compound & space group & functional & remark & predicted VBM–CBM gap [eV] \\
\hline
Ni$_{2}$Ge & #2 & ML-HSE & - & 0.00 \\
Ba2SeO5 & I4mm & ML-HSE & - & 3.84 \\
Rb3La3PuSe8 & R-3m & ML-HSE & - & 1.66 \\
TbSc₃Cl₁₂ & P4̄3m, no. 215 & ML-HSE & 4f levels left out & 5.08 \\
NbRuP & F-43m & ML-HSE & - & 0.92 \\
HfCr$_{2}$MnO$_{6}$ & #146 & ML-HSE & - & 3.92 \\
Hf3CuS & Cmcm & ML-HSE & - & 0.00 \\
LaYSb5Te7 & P4mm & ML-HSE & - & 0.00 \\
Sr$_{2}$Ca$_{2}$SiSn$_{7}$Se$_{13}$ & #156 & ML-HSE & - & 0.92 \\
Ca4Zr3O10 & I4/mmm & ML-G0W0 with spin-orbit coupling & - & 5.36 \\
ZnY$_{4}$SeS$_{2}$ & #10 & ML-HSE & - & 0.00 \\
SrAgSeF & P4/nmm & ML-GW (G0W0 from r2SCAN) & - & 2.43 \\
Ag$_{3}$Sc$_{3}$ThSe$_{4}$S$_{4}$ & #5 & ML-HSE & - & 2.03 \\
Li2HfZnAs2 & P-4m2 & ML-DD-RSH-CAM with spin-orbit coupling & - & 0.38 \\
MnGeF$_{8}$ & #12 & ML-HSE & - & 3.73 \\
Co$_{2}$Be$_{7}$Y$_{7}$La$_{14}$S$_{23}$ & #121 & ML-HSE & - & 0.00 \\